ML-r²SCAN gives amorphous Ti0.44Ge0.41La0.15O1.925 (remark: a learned potential made the glass) a static dielectric constant of 16.5. ML-r²SCAN predicts that amorphous Sc0.58Al0.35Zn0.07O1.465 (remark: a learned potential made the glass) has a static dielectric constant of 15.5. ML-r²SCAN gives amorphous SiLaAlOxNy (Si:La:Al = 54:32:14, O:N = 19:81) (remark: a learned potential made the glass) a static dielectric constant of 15.7. ML-r²SCAN predicts that amorphous Ge11Sb8Se81 (remark: a learned potential made the glass) has a static dielectric constant of 10.4. ML-r²SCAN predicts that amorphous N36La64 at 2.686 g/cm³ (remark: a learned potential made the glass) has a static dielectric constant of 19.1. ML-r²SCAN gives amorphous Sn56Al30Zn14 oxide (remark: a learned potential made the glass) a static dielectric constant of 13.0. ML-r²SCAN predicts that amorphous Si0.79Ge0.17Mg0.04O1.96 (remark: a learned potential made the glass) has a static dielectric constant of 4.28. ML-r²SCAN gives amorphous Hf34Y33Al33 oxynitride with 22% N (remark: a learned potential made the glass) a static dielectric constant of 17.1.